Estimated by a model fitted to DFT

We ran ML-predicted r2SCAN+rVV10 on rhombohedral KPrO2(10-14)/α-B6O(01-12) and found that its W_sep is 1.43 J/m^2.

When Pb(111)/MgGa2O4(001) is calculated with ML-predicted r2SCAN+rVV10 (remark: this method failed a lab check: a work of adhesion's change between two substrates), the W_sep is 0.41 J/m^2.

We ran ML-predicted r2SCAN+rVV10 on I4/mmm Y2BiO2(001) on Amm2 BaTiO3(010) (remark: this method failed a lab check: work of separation) and found that its W_sep is 1.71 J/m^2.

We ran ML-predicted r2SCAN+rVV10 on CuAu-I-type MnPt(101)/palmierite-type Sr3V2O8(0001) (remark: this method failed a lab check: work of separation) and found that its W_sep is 1 J/m^2.

When D03 Fe3Si(111)/body-centered cubic Nb(100) is calculated with ML-predicted r2SCAN+rVV10, the W_sep is 4.77 J/m^2.

When R-3m Ti5Al2C3(0001) on Fm-3m HgF2(111) is calculated with ML-predicted r2SCAN+rVV10 (remark: this method failed a lab check: work of separation), the W_sep is 5.89 J/m^2.

When cubic NaF(100)/fluorite-type RaF2(111) is calculated with ML-predicted r2SCAN+rVV10, the W_sep is 0.69 J/m^2.

When P63/mmc BN(0001) on Fm-3m PbS(111) is calculated with ML-predicted r2SCAN+rVV10, the W_sep is 0.25 J/m^2.

When hexagonal TiB2(10-12)/hexagonal Ti(10-11) is calculated with ML-predicted r2SCAN+rVV10, the W_sep is 5.66 J/m^2.

We ran ML-predicted r2SCAN+rVV10 on R3m KNO3(11-20) on Pnma Sr2Si(010) and found that its W_sep is 0.91 J/m^2.

When P-3m1 PtS2(0001) on R3m GeTe(11-20) is calculated with ML-predicted r2SCAN+rVV10, the W_sep is 0.34 J/m^2.

We ran ML-predicted r2SCAN+rVV10 on hexagonal TaSi2(0001)/monoclinic As2Se3(010) (remark: this method failed a lab check: work of separation) and found that its W_sep is 0.96 J/m^2.

We ran ML-predicted r2SCAN+rVV10 on cubic Fe(100)/pyrite-type PtAs2(100) (remark: this method failed a lab check: work of separation) and found that its W_sep is 2.58 J/m^2.

We ran ML-predicted r2SCAN+rVV10 on delafossite PtCoO2(11-20)/trigonal IrGe4(10-11) and found that its W_sep is 2.23 J/m^2.

When Pm-3m YAg(100) on Fm-3m ZrO2(111) is calculated with ML-predicted r2SCAN+rVV10 (remark: this method failed a lab check: work of separation), the W_sep is 1.86 J/m^2.

We ran ML-predicted r2SCAN+rVV10 on monoclinic CoGe(110)/monoclinic TaSe3(10-1) and found that its W_sep is 0.73 J/m^2.